| Formula | Symmetry | Method | Reflectance at a wavelength of 633 nm [%] |
|---|---|---|---|
| Be4 Pd3 Pt2 | P-3m1 | ML-r2SCAN+rVV10 | 62.7 |
| Al1 Ga9 Ir6 Pd2 Sr5 | P1 | ML-DFT (r2SCAN) | 57.6 |
| Co1 In1 Ir1 Zr1 | F-43m | ML-DFT (r2SCAN) | 43.3 |
| Bi2 Co2 Y1 | Pmmn | ML-DFT (r2SCAN) | 50.9 |
| Bi1 Pt1 Si1 | P321 | ML-DFT (r2SCAN) | 56.3 |
| Ba2 In3 Ni4 | P-31m | ML-DFT (r2SCAN) | 51.9 |
| Mo4 Si5 V4 | C2/m | ML-DFT (r2SCAN) | 54.8 |
| La2HfGa2 | C2/m | ML-DFT (r2SCAN) | 54.4 |
| Co1 Ge1 Rh1 | Cmcm | ML-DFT (r2SCAN) | 54.2 |
| As2 P6 Pt21 Sb4 Sc3 | C2/m | ML-DFT (r2SCAN) | 56.8 |
| Cu1 N1 Ta3 | Cmcm | ML-DFT (r2SCAN) | 55.0 |
| Ni1 Pd1 Y1 | P-62m | ML-DFT (r2SCAN) | 56.0 |
| Co1 Nb2 Ru1 Sn2 Ti10 | P-3m1 | ML-DFT (r2SCAN) | 56.4 |
| Co3 Mn5 Si16 | Cm | ML-DFT (r2SCAN) | 45.8 |
| Au2 Ga1 Ge1 | Imm2 | ML-DFT (r2SCAN) | 70.8 |
| Al1 Pd3 Zn2 | Cmmm | ML-DFT (r2SCAN) | 74.7 |
| MgSc2Mn6AsIr4 | Fmmm | ML-DFT (r2SCAN) | 53.6 |
| Au4 Hf1 Zn5 | P4/mmm | ML-DFT (r2SCAN) | 71.2 |
| Pt1 Sn5 Ta1 | Cmcm | ML-r2SCAN+rVV10 | 59.1 |
| Au1 Co1 Fe6 | Cmmm | ML-DFT (r2SCAN) | 58.7 |
| SrCoBN | P4/nmm | ML-DFT (r2SCAN) | 41.6 |
| Bi1 Cu1 Pd6 | P4/mmm | ML-DFT (r2SCAN) | 63.8 |
| N1 Ti4 Zn4 | I4/mmm | ML-DFT (r2SCAN) | 54.2 |
| Sb3 Sc2 Zn2 | R-3m | ML-DFT (r2SCAN) | 46.2 |
| Ag1 Ca1 Pd4 | F-43m | ML-DFT (r2SCAN) | 61.2 |
| Ti12Nb3Ga3Co13Ir3 | Immm | ML-DFT (r2SCAN) | 53.2 |
| Cu1 Ga6 Ni5 | Cmmm | ML-DFT (r2SCAN) | 44.0 |
| Ge3 Pt1 Sr2 Zn4 | P-4m2 | ML-DFT (r2SCAN) | 46.7 |
| Nd2Tl | P63/mmc | ML-DFT (r2SCAN) | 51.5 |
| Ag1 Ga5 Zr4 | P4/mmm | ML-DFT (r2SCAN) | 51.5 |
| Cu5 Mg1 Ni6 | Cmmm | ML-DFT (r2SCAN) | 62.6 |
| ZrVS2 | P63/mmc | ML-DFT (r2SCAN) | 48.8 |